compound & symmetry & functional & effective hole mass [m_0] \\
\hline
Sr3Mo2N6 & P-1 & ML-r2SCAN meta-GGA & 4 \\
Mg2V2O7 & P2_1/c & ML-r2SCAN meta-GGA & 5 \\
BaLaCuS3 & Cmcm & ML-r2SCAN+rVV10 & 1.7 \\
MgTiTeO6 & P42nm & ML-r2SCAN+U & 2.0 \\
Sr3MnFeO6 & Cmcm & ML-r2SCAN+U & 4 \\
C16H12CdN6Se4 & P2_1/c & ML-r2SCAN+rVV10 & 5 \\
FeRhO3 & R3c & ML-r2SCAN+U & 3 \\
Cu5Al5GeO12 & P2/m & ML-r2SCAN+U & 3 \\